Surrogate-model predictions

* alpha-alumina (space group R-3c), aluminum divacancy: ML-estimated HSE06 hybrid DFT E_bind for (V_Al–V_Al)′′′′′ from V_Al′′′ + V_Al′′ (isolated defects minus complex) -1.08 eV
* monoclinic hafnium oxide (space group P21/c), substitutional yttrium impurity at the hafnium site next to a substitutional lithium impurity at the hafnium site: ML-estimated HSE06 hybrid DFT E_bind for (Li_Hf–Y_Hf)× from Li_Hf• + Y_Hf′ (isolated defects minus complex) 0.95 eV
* GaN (gallium nitride), hydrogen interstitial next to a substitutional lanthanum impurity at the gallium site: ML-predicted HSE06 hybrid DFT (remark: shallow levels aren't counted) (1+/1-) defect level above the top of the valence band 2.93 eV